{"compound": "Y2ThO4Te", "space_group": "P4/mmm", "method": "ML-r²SCAN", "r2SCAN-calculated ε_inf": 5.86}
{"compound": "Al4GeSb2Se", "space_group": "Pm", "method": "ML-r2SCAN, without spin-orbit coupling, over all directions", "CBM effective mass [m0]": 0.31}